We used a machine-learned model to estimate what the named method would give for every value below; these are not calculations or measurements. Some random noise has been added.

In the estimated HSE06 description of a complex of a single Ta interstitial and Co on the Ge sublattice at nearest-neighbour separation in germanium, the binding energy (separated minus paired, all defects neutral) is 2.5 eV.
The estimated r2SCAN data give the dopant segregation energy for one Te atom in place of a host Si atom at the plane of contact between Hf3Si2 (U3Si2 type) and Si(001) (remark: an idealized interface) as about -2.0 eV.
Estimated r2SCAN+rVV10 separation energy per unit area (after relaxation, impurity kept on the side that minimizes the energy) for an overlayer of Os(0001) on Co2Si-type Ni2Si(210) with O at a dose of 1.0e15 cm^-2 at the buried interface (remark: this method has passed no lab check, and failed one on pairs that react): 1.31 J/m².
Note on interstitial B at the interface of amorphous Y0.8Al0.2O1.5 on Si(001) (remark: an idealized interface; a learned potential made the glass): bulk-to-interface transfer energy (dopant energy at the best interface site minus that in the semiconductor) with estimated r2SCAN is -2.25 eV.
Within the estimated r2SCAN approximation, the relaxed work of separation for an overlayer of Y(0001) on HfO2(210) (polar orthorhombic hafnia structure) with H impurities at 3.5e14 cm⁻² at the buried interface (remark: not checked against measurements) takes the value 2.23 J/m2.
The predicted best-site segregation energy for the ZrGe2 (C49)/SiGe(110) heterointerface hosting an extra Mo atom between lattice sites (remark: an idealized interface), using estimated r2SCAN, is about -1.7 eV.
This section concerns the nearest-neighbour configuration of an extra Ag atom on the monolayer and one O atom adsorbed on the sheet in monolayer MoTe2 (remark: all defects neutral), whose binding energy in estimated HSE06 is 1.0 eV.
For TiN(001) on CrB-type NbB(010) with 7.2 B atoms per square nanometre between them (remark: not checked against measurements), the estimated r2SCAN relaxed film-substrate work of separation is 1.52 J/m².
At the estimated r2SCAN level, the relaxed separation work for Al-ended V2AlC(0001) (211 MAX structure) coated with Cu(001), with C at 0.31 monolayer coverage at the boundary (remark: not checked against measurements) is about 2.6 J/m2.
This section concerns substitutional Be placed at the Sr5Ge3-on-Si(110) interface (remark: an idealized interface), whose segregation energy per atom (most stable interface position minus a position inside the semiconductor) in estimated r2SCAN is -1.8 eV.
Note on a pair of adjacent defects in zinc-blende GaP comprising an extra W atom between lattice sites and Bi on the P sublattice: binding energy (cost of moving the two defects far apart, all species neutral) with estimated HSE06 is 0.0 eV.
For the Ag(111)/TaN-ended ε-Fe2N-type Ta2N(-12-11) junction incorporating 2.9e14 S atoms per square centimetre (remark: this method has passed no lab check, and failed one on pairs that react), the estimated r2SCAN+rVV10 relaxed separation work (lower of the values for leaving the impurity on the film or on the substrate) is 1.49 J/m².
